Machine-learning estimates for real and hypothetical materials (not calculations).

In0.25Al0.75N/AlN heterostructure on a (10−10) GaN substrate by ML-HSE06 + SOC (remark: this method failed a lab check) => electron barrier from the first layer into the second 1.17 eV
In0.125Al0.25Ga0.625As/In0.5Al0.5As0.875Sb0.125 heterostructure on a (001) AlAs0.8125P0.1875 substrate by ML-HSE06 + SOC (remark: this method failed a lab check) => electron barrier from the first layer into the second -0.10 eV
Al0.25Ga0.75As/In0.125Al0.875Sb heterostructure on a (110) GaAs substrate by ML-HSE06 + SOC (remark: this method failed a lab check) => electron barrier from the first layer into the second -0.37 eV
In0.375Ga0.625As/Al0.375Ga0.625As0.375P0.625 heterostructure on a (001) GaP substrate by ML-HSE06 + SOC (remark: this method failed a lab check) => electron barrier from the first layer into the second 0.29 eV